# Properties predicted by machine learning (not calculations)

ML-r2SCAN+rVV10 and r2SCAN run on As3SbS6 in R3m, No. 160 finished: average LO phonon energy = 25.9 meV